Machine-learning estimates, not calculations

| formula | method | remark | work of separation [J/m²] |
|---|---|---|---|
| hexagonal NbN (10-10) deposited on cubic HoTl (110) | ML-estimated r2SCAN+rVV10 | - | 2.46 |
| tetragonal AgYTe2 (101) deposited on rhombohedral GaGeTe (0001) | ML-estimated r2SCAN+rVV10 | - | 0.23 |
| cubic HfRu (111) deposited on cubic HfO2 (111) | ML-estimated r2SCAN+rVV10 | this method failed a lab check: work of separation | 1.93 |
| I4/mmm In(101) on Cmcm CaTi2O4(001) | ML-estimated r2SCAN+rVV10 | - | 1.23 |
| tetragonal Hf2Si (001) deposited on cubic C (111) | ML-estimated r2SCAN+rVV10 | this method failed a lab check: work of separation | 6.32 |
| Fm-3m YB12(100) on P63/mmc Nb2GaC(0001) | ML-estimated r2SCAN+rVV10 | - | 5.04 |
| tetragonal Ba2CaWO6 (101) deposited on cubic CdS (110) | ML-estimated r2SCAN+rVV10 | - | 0.89 |
| hexagonal Tl (0001) deposited on hexagonal Ba4Ta2O9 (0001) | ML-estimated r2SCAN+rVV10 | this method failed a lab check: work of separation | 0.68 |
| tetragonal Zr9S2 (101) deposited on orthorhombic Hf3AlN (021) | ML-estimated r2SCAN+rVV10 | - | 3.43 |
| cubic Li (110) deposited on orthorhombic GdGaO3 (110) | ML-estimated r2SCAN+rVV10 | this method failed a lab check: work of separation | 1.91 |
| P-6m2 NbN(10-10) on P-6m2 WN(0001) | ML-estimated r2SCAN+rVV10 | - | 4.01 |
| P6/mmm NbAu2(10-11) on I4/m Hf5Te4(110) | ML-estimated r2SCAN+rVV10 | - | 1.82 |
| cubic RuAl (110) deposited on orthorhombic Cu3Al (001) | ML-estimated r2SCAN+rVV10 | - | 3.86 |
| cubic Al (100) deposited on tetragonal Ir3Si (101) | ML-estimated r2SCAN+rVV10 | - | 4.45 |
| cubic BaMoO3 (100) deposited on cubic CoGa (110) | ML-estimated r2SCAN+rVV10 | - | 2.05 |
| rhombohedral Ti5Al2C3 (0001) deposited on cubic VIr3 (110) | ML-estimated r2SCAN+rVV10 | - | 5.92 |